crystal & functional & remark & electron barrier from the first layer into the second [eV] \\
\hline
InP/Al₀.₃₇₅In₀.₆₂₅Sb interface, strained to GaSb (001) & ML-HSE06+SOC & this method failed a lab check & 0.75 \\
Ga₀.₂₅In₀.₇₅As/Mg₀.₈₁₂₅Hg₀.₁₈₇₅Se interface, strained to GaAs (001) & ML-HSE06+SOC & this method failed a lab check & 0.50 \\
InP₀.₁₂₅As₀.₈₇₅/In₀.₆₂₅Ga₀.₃₇₅As₀.₆₂₅Sb₀.₃₇₅ interface, strained to GaSb (001) & ML-HSE06+SOC & this method failed a lab check & 0.16 \\
AlAs/AlP₀.₀₆₂₅As₀.₉₃₇₅ interface, strained to GaAs (001) & ML-HSE06+SOC & this method failed a lab check & -0.02 \\
MgSe/In₀.₂₅Al₀.₇₅P₀.₅Sb₀.₅ interface, strained to GaAs (110) & ML-HSE06+SOC & this method failed a lab check & -0.26 \\
InP/Ga₀.₈₇₅In₀.₁₂₅As interface, strained to In₀.₃₇₅Ga₀.₆₂₅As (001) & ML-HSE06+SOC & this method failed a lab check & -0.14 \\
GaAs/Al0.25Ga0.75As0.6875Sb0.3125 on AlAs(001) & ML-HSE06+SOC & this method failed a lab check & 0.28 \\
Al₀.₀₆₂₅Ga₀.₉₃₇₅As₀.₆₂₅P₀.₃₇₅/Ga₀.₅Al₀.₅As interface, strained to GaP₀.₈₇₅Sb₀.₁₂₅ (001) & ML-HSE06+SOC & this method failed a lab check & -0.17 \\
In0.6875Ga0.3125P/In0.5625Al0.4375P on InP(001) & ML-HSE06+SOC & this method failed a lab check & 0.34 \\
Cd₀.₅₆₂₅Zn₀.₄₃₇₅Se/InP₀.₈₁₂₅As₀.₁₈₇₅ interface, strained to InP (001) & ML-HSE06+SOC & this method failed a lab check & -0.02 \\
In0.0625Ga0.9375As/AlP on GaAs(001) & ML-HSE06+SOC & this method failed a lab check & -0.25 \\
Al₀.₅₆₂₅In₀.₄₃₇₅As/Ga₀.₄₃₇₅In₀.₅₆₂₅As interface, strained to In₀.₇₅Al₀.₂₅As (001) & ML-HSE06+SOC & this method failed a lab check & -0.63 \\
GaAs/Al0.1875Ga0.8125As on InP(001) & ML-HSE06+SOC & this method failed a lab check & 0.14 \\
AlP/GaAs0.625P0.375 on GaP(001) & ML-HSE06+SOC & this method failed a lab check & 0.62 \\
Sn₀.₁₂₅Si₀.₈₇₅/Ge₀.₆₅₆₂₅Si₀.₃₄₃₇₅ interface, strained to InP (001) & ML-HSE06+SOC & this method failed a lab check & 0.17 \\
GaAs0.4375Sb0.5625/Hg0.125Zn0.5Cd0.375Se on In0.9375Al0.0625As(001) & ML-HSE06+SOC & this method failed a lab check & -0.21 \\